Estimates for ideal, clean interfaces

| compound | theory | remark | result |
|---|---|---|---|
| cubic ZrIr3 (110) on top of tetragonal TiAl (101) | estimated r²SCAN+rVV10 | - | work of interfacial separation 5.3 J/m^2 |
| tetragonal TiAlN2 (001) [rock salt (100)] on top of orthorhombic Sr3P4 (100) | estimated r²SCAN+rVV10 | this method failed a lab check: work of separation | work of interfacial separation 1.1 J/m^2 |
| tetragonal Co2B (110) on top of monoclinic ZrTe3 (10-1) | estimated r²SCAN+rVV10 | - | work of interfacial separation 2.6 J/m^2 |
| B2 YAg (100) on top of hexagonal Dy (0001) | estimated r²SCAN+rVV10 | - | work of interfacial separation 2.3 J/m^2 |
| Pm-3m TiTc(110) on Im-3m Cs(111) | estimated r²SCAN+rVV10 | - | work of interfacial separation 0.8 J/m^2 |
| Sc (0001) on top of C (0001) (graphite structure) | estimated r²SCAN+rVV10 | this method failed its lab check | work of separation (WoS) 1.1 J/m^2 |
| cubic SrHg (110) on top of zinc-blende AlSb (110) | estimated r²SCAN+rVV10 | this method failed a lab check: work of separation | work of interfacial separation 1.2 J/m^2 |
| monoclinic TaON (100) on top of rhombohedral BaSnF6 (10-10) | estimated r²SCAN+rVV10 | - | work of interfacial separation 1.2 J/m^2 |
| I-42d SiO2(001) on Ia-3 AgSbF6(100) | estimated r²SCAN+rVV10 | - | work of interfacial separation 1.2 J/m^2 |
| orthorhombic V3B4 (001) on top of tetragonal Sr3SiO5 (101) | estimated r²SCAN+rVV10 | this method failed a lab check: work of separation | work of interfacial separation 1.7 J/m^2 |
| orthorhombic FeAl6 (111) on top of AlB2-type YSi2 (11-20) | estimated r²SCAN+rVV10 | - | work of interfacial separation 1.7 J/m^2 |
| cubic CuI (110) on top of orthorhombic K2S3 (110) | estimated r²SCAN+rVV10 | - | work of interfacial separation 0.4 J/m^2 |